phosphorus(III) oxide (P2<sub>1</sub>/c, no. 14) | ML-r2SCAN and r2SCAN+rVV10 | electronic dielectric constant 3.26
FGe<sub>4</sub>K<sub>5</sub>Nd<sub>4</sub>O<sub>16</sub> (I-4, no. 82) | ML-r2SCAN meta-GGA | ε<sub>elec</sub> from r2SCAN 3.24
GeO<sub>8</sub>Ti<sub>3</sub> (P2, no. 3) | ML-r2SCAN meta-GGA | ε<sub>elec</sub> from r2SCAN 5.99
NaSn2I4Br (Cmcm) | ML-r2SCAN meta-GGA | ε<sub>elec</sub> from r2SCAN 5.77
HMnNa<sub>2</sub>Ni<sub>2</sub>O<sub>6</sub> (Cccm, no. 66) | ML-HSE06 hybrid DFT | electronic dielectric constant 4.35
trizinc diborate (Pnnm, no. 58) | ML-r2SCAN meta-GGA | electronic dielectric constant 3.42
Fr<sub>2</sub>S<sub>2</sub> (P-62m, no. 189) | ML-r2SCAN and r2SCAN+rVV10 | electronic dielectric constant 3.23
Ag<sub>2</sub>GaS<sub>4</sub>Y (P1, no. 1) | ML-r2SCAN and r2SCAN+rVV10 | electronic dielectric constant 6.60
HfN<sub>4</sub>Zr<sub>2</sub> (Pnma, no. 62) | ML-r2SCAN meta-GGA | ε<sub>elec</sub> from r2SCAN 10.2
Sr2ScRuO6 (Fm-3m) | ML-r2SCAN and HSE06 | electronic dielectric constant 5.21
CsScO2 (P4/nmm) | ML-r2SCAN+U and HSE06 | electronic dielectric constant 3.31
ordered Cs<sub>1.5</sub>K<sub>0.5</sub>BaMo<sub>2</sub>O<sub>8</sub> (Pccn, no. 56) | ML-r2SCAN and HSE06 | electronic dielectric constant 2.83